Machine-learning estimates for real and hypothetical materials

[ML-DFT-r2SCAN] Sn2Ni3CdMn3 [R3m, #160]: minimum unscreened plasma energy over polarizations = 4.28 eV
[ML-DFT-r2SCAN] Ga8Pd3La3 [Immm, #71]: minimum unscreened plasma energy over polarizations = 2.44 eV
[ML-DFT-r2SCAN] TaRuMg [P4/nmm, #129]: minimum unscreened plasma energy over polarizations = 2.29 eV
[ML-DFT-r2SCAN] Al4Na [P-1, #2]: minimum unscreened plasma energy over polarizations = 5.26 eV
[ML-r2SCAN+rVV10] Pd2Y6AsSe3 [C2/m, #12]: minimum unscreened plasma energy over polarizations = 1.96 eV
[ML-DFT-r2SCAN] AlIr5Sc2B2 [P4/mbm, #127]: minimum unscreened plasma energy over polarizations = 1.24 eV
[ML-DFT-r2SCAN] La2PtCu3 [Fmmm]: minimum unscreened plasma energy over polarizations = 3.82 eV
[ML-r2SCAN+rVV10] La2PaIn [R-3m]: minimum unscreened plasma energy over polarizations = 2.80 eV